In place of calculations or measurements, all entries below give a machine-learned model's estimate of what the named method would yield. Some random noise has been added.

For the Mn interstitial located at the SiGe(001)/Mo boundary (remark: an idealized interface), the segregation energy per dopant atom expected from ML-r²SCAN is -2.7 eV.
In this work, the bulk-to-interface segregation energy for N at a site normally held by Si at the boundary between SiGe3(001) and a film of a-ZrO1.71N0.19 (remark: an idealized interface; a learned potential made the glass) at the ML-r²SCAN level is -2.0 eV.
System: an interface between Pd2Ge and Ge(111) containing substitutional Mg on the Ge site (remark: an idealized interface); functional: ML-r²SCAN; energy of segregation (dopant at the optimal interface site minus dopant in the semiconductor): -2.1 eV.
The bulk-to-interface transfer energy (dopant energy at the best interface site minus that in the semiconductor) that ML-r²SCAN assigns to Sn occupying one Ge site at the Zr2Si/Ge(001) interface (remark: an idealized interface) is -0.09 eV.
Going by ML-r²SCAN, the segregation energy (minimum dopant energy over interface sites minus its energy within the semiconductor) for Bi substituting for Ge at the junction of Ti3Ir and Ge(111) (remark: an idealized interface) should be -1.1 eV.
The ML-r²SCAN functional places the interface segregation energy for substitutional Zn on the Si site at the plane of contact between PtGe2 and Si(001) (remark: an idealized interface) at -1.8 eV.
For N at an interstitial site at the boundary between Ge(110) and a film of Hf3Ge2 (remark: an idealized interface), the ML-r²SCAN interface segregation energy is -4.46 eV.
Turning to a single Cu interstitial in the interfacial region of Tm/SiGe(001) (remark: an idealized interface), the ML-r²SCAN interface segregation energy (lowest-energy interface site minus semiconductor bulk site) amounts to -2.18 eV.
[ML-r²SCAN] The best-site segregation energy (interface minus semiconductor interior) for TaV2 on Si(110) with one Bi atom in place of a host Si atom at the interface (remark: an idealized interface) is about -0.7 eV.
Evaluating the energy of segregation (dopant at the optimal interface site minus dopant in the semiconductor) for substitutional Ga on the Si site at the SiGe(001) face beneath a layer of a-Al0.9Mg0.1O1.45 (remark: an idealized interface; a learned potential made the glass) with ML-r²SCAN gives 0.4 eV.
Using ML-r²SCAN, we find that the dopant segregation energy for the Mo3Ge (A15)/Ge(001) interface with a substitutional N atom (remark: an idealized interface) is -2.4 eV.
Note that the ML-r²SCAN dopant segregation energy for a single S interstitial at the interface of Si(001) with an overlayer of ScRu (relaxed from COD 1523180) (remark: an idealized interface) is -2.8 eV.
In this work, the best-site segregation energy (interface minus semiconductor interior) for one Te atom in place of a host Si atom at the Sc/Si(001) interface (remark: an idealized interface) at the ML-r²SCAN level is -2.60 eV.
Method: ML-r²SCAN; property: solute segregation energy (energy with the dopant at its preferred interface site less that with it in the semiconductor); structure: an extra S atom between lattice sites at the Ge(111) face beneath a layer of Sr (remark: an idealized interface); value: about -2.8 eV.
The segregation energy (negative when the best interface site is more stable than a site inside the semiconductor) that ML-r²SCAN assigns to an interstitial Ni atom in the interfacial region of YAs/SiGe(001) (remark: an idealized interface) is -1.0 eV.
Based on ML-r²SCAN, the best-site segregation energy (interface minus semiconductor interior) for Sb substituting for Ge at the HfSi2/Ge(110) interface (remark: an idealized interface) is estimated at -1.3 eV.
